Surrogate-model predictions for materials that may not exist

At the ML-r²SCAN+rVV10 on a learned potential's paths level, vacancy-mediated barium self-diffusion in Ba2 Hf1 S4 in #139 (ion charge: 2, path: the easiest) shows an Em of 1.00 eV.
At the ML-r2SCAN level, MgZnSe2 in P-4m2 (temperature: 300) shows a lattice contribution to the thermal conductivity at 300 K (directional average, single isotope per element, r2SCAN + BTE) of 15.7 W/(m K).
According to ML-r2SCAN, the (01-12) surface of Al2S3 (aluminium sulphide) in #167 has an ionization potential of 6.62 eV.
At the ML-r²SCAN+U level, Ca1 Ni2 O4 in #119 shows a bulk modulus K of 140 GPa.
At the ML-r²SCAN+rVV10 level, CoO(100) on a Si(100) substrate (remark: this method failed a lab check) shows a work of interfacial separation of 1.55 J m⁻².
According to ML-r2SCAN, a MnZr/amorphous ZrO2 gate stack (remark: a learned potential made the glass; this method failed a lab check) has a metal gate effective work function of 3.70 eV.
According to ML-r²SCAN with HSE06 band edges, the ZrRuSi/ZnO(10-10) interface (remark: this method failed a lab check) has a Schottky barrier height for electrons of -0.17 eV.
At the ML-HSE06 + SOC level, Al0.875Ga0.125P0.1875Sb0.8125/Zn0.5Cd0.5Se on GaAs(001) (remark: this method failed a lab check) shows a valence band lineup (Al0.875Ga0.125P0.1875Sb0.8125 measured from Zn0.5Cd0.5Se) of 1.41 eV.
At the ML-r²SCAN+rVV10 level, MgTiO3(0001) covered by RuAl(110) (remark: this method failed a lab check) shows a work of separation (WoS) of 0.95 J m⁻².
According to ML-r2SCAN, the (10-13) surface of Pt3CTe in P-3m1 has a work function Φ of 4.80 eV.
According to ML-r²SCAN+rVV10, melt-quenched amorphous Ge0.04Te0.23Se0.73 (remark: a learned potential made the glass) has a material density of 4.65 g cm⁻³.
According to ML-r²SCAN+rVV10 with HSE06 band edges, Ag(110) deposited on NdOCl(001) (remark: this method failed a lab check; 4f levels left out) has a Schottky barrier height for electrons of 1.68 eV.
At the ML-r²SCAN+rVV10 level, Ag2 Ca1 Sn1 Te4 in #121 shows a hole effective mass mh* of 0.77 m_e.
At the ML-r2SCAN level, Be1 Cl4 Cs1 Li1 in #11 shows a high-frequency dielectric constant ε∞ (r2SCAN) of 2.61.
At the ML-r2SCAN level, Br1 F3 O8 Pb6 Po2 in #38 shows an estimated bandgap energy of 2.18 eV.
At the ML-r²SCAN+rVV10 level, Cu(111) on TiO2(001) (anatase structure) (remark: this method failed a lab check) shows a work of separation (WoS) of 1.03 J m⁻².
According to ML-HSE06 + SOC, the interface of Al0.125Ga0.875As0.8125Sb0.1875 with Si1−xGex (x = 0.71875), coherently strained to (001)-oriented Si (remark: this method failed a lab check) has a valence band lineup (Al0.125Ga0.875As0.8125Sb0.1875 measured from Si0.28125Ge0.71875) of -0.06 eV.
According to ML-r²SCAN+rVV10, P2/c InTaO4(010) on Fm-3m Cu(111), fit 2 (remark: this method failed a lab check) has a work of interfacial separation of 1.51 J m⁻².
At the ML-DD-RSH-CAM level, C_N in C10H12N2O6S2 in #14 (remark: further charges may be stable) shows an ε(+1/0) − Ev of 1.70 eV.
According to ML-r2SCAN, a-SiO2/YbO_x/a-HfO2 (remark: a learned potential made the glass; this method failed a lab check; the HfO2 is largely crystalline) has a ΔVth of -0.253 V.
At the ML-r2SCAN level, a Pt3Y/amorphous ZrO2 gate stack (remark: a learned potential made the glass; this method failed a lab check) shows a metal gate effective work function of 4.41 eV.
According to ML-r²SCAN with HSE06 band edges, Sc_Cu in B1 Cu1 Se2 in #33 (at the chemical potential limit most favorable to the defect) (remark: further charges may be stable) has a midgap formation energy of 4.28 eV.
At the ML-HSE06 + SOC level, the interface of In0.1875Ga0.8125P0.5Sb0.5 with AlxGa1−xAs (x = 0.4375), coherently strained to (001)-oriented GaAs (remark: this method failed a lab check) shows a conduction band lineup (Al0.4375Ga0.5625As measured from In0.1875Ga0.8125P0.5Sb0.5) of 0.09 eV.
At the ML-r²SCAN+rVV10 level, MoB2(01−12) covered by Cd(0001) (remark: this method failed a lab check) shows a work of separation (WoS) of 2.10 J m⁻².